About these data: all values are estimated by a machine-learned model of the named method and are neither calculated nor measured. Some random noise has been added.

ML-predicted HSE06 puts the binding energy (isolated defects minus complex) for neutral defects for the Cl_Ge–Bi_Ge pair in germanium at about 1.2 eV.
The predicted binding energy of the complex (neutral pair from neutral constituents, positive = bound) for an Ag–Cr defect pair (Ag_Ge–Cr_i) in zinc-blende SiGe (F-43m, cubic, ordered alloy), using ML-predicted HSE06, is about 1.63 eV.
For the binding energy (positive if they attract) (between neutral defects) of the platinum-gold pair (Pt_i–Au_i) in diamond-cubic Ge (Fd-3m), ML-predicted HSE06 yields about 1.1 eV.
At the ML-predicted r2SCAN level, the best-site segregation energy for the Na_i defect at the interface of Si(111) with an overlayer of NbNi3 (remark: an idealized interface) is -1.51 eV.
Density functional theory with ML-predicted HSE06 puts the complex binding energy (neutral defects, positive means attraction) for the C(i)–Mn(In) complex in bixbyite indium oxide (Ia-3) at 1.5 eV.
The short answer is that the ML-predicted r2SCAN segregation energy (final minus initial energy as the dopant leaves the semiconductor interior for the best interface site) for an interface between Sn and SiGe(110) containing one aluminum atom in place of a host Si atom (remark: an idealized interface) is about -0.5 eV.
The segregation energy (negative when the best interface site is more stable than a site inside the semiconductor) obtained with ML-predicted r2SCAN for an extra carbon atom between lattice sites at the boundary between Si(001) and a film of a-Zn0.7Zr0.3O1.3 (remark: an idealized interface; a learned potential made the glass) is 0.0 eV.
In the case of an overlayer of Ni(111) on LaInO3(100) with hydrogen impurities at 2.1e14 cm⁻² at the buried interface (remark: not checked against measurements), the impurity-modified work of separation from ML-predicted r2SCAN is about 1.4 J m-2.
At the ML-predicted HSE06 level, the vacancy-dopant cluster binding energy (amount by which the neutral cluster lies below all its isolated neutral parts) for the vacancy-dopant cluster BeN3V in α-Ge is 6.06 eV.
If you need the segregation energy for substitutional sulfur on the Si site in the interfacial region of TiB/Si(001) (remark: an idealized interface), ML-predicted r2SCAN gives -2.35 eV.
System: one sulfur atom in place of a host Si atom at an interface site in the a-Al0.9Mg0.1O1.45/SiGe(001) stack (remark: an idealized interface; a learned potential made the glass); functional: ML-predicted r2SCAN; dopant segregation energy (positive if the dopant prefers the semiconductor interior to every interface site): -1.48 eV.
Checked the ML-predicted r2SCAN dopant segregation energy for sulfur at an interstitial site at the interface that SiGe(110) forms with Ba (remark: an idealized interface) and got about -3.94 eV.
The binding energy (positive if they attract) (between neutral defects) for an Y–O defect pair (Y_Si–O_i) in elemental silicon-I, according to ML-predicted HSE06, is 1.0 eV.
The ML-predicted r2SCAN result for the dopant segregation energy (positive if the dopant prefers the semiconductor interior to every interface site) of tantalum at an interstitial site where Hf5Ge3 (Mn5Si3 type) meets Si(111) (remark: an idealized interface) is about -3.5 eV.
For the relaxed film-substrate work of separation for B-terminated ZrB2(0001) covered first with sulfur at 7.7 atoms per nm² and then with Pb(111) (remark: not checked against measurements), the ML-predicted r2SCAN value is 0.6 J m-2.
If ML-predicted r2SCAN is used for an interstitial hydrogen atom where a-HfO2 meets Si(001) (remark: an idealized interface; a learned potential made the glass), the resulting best-site segregation energy (interface minus semiconductor interior) is -1.86 eV.
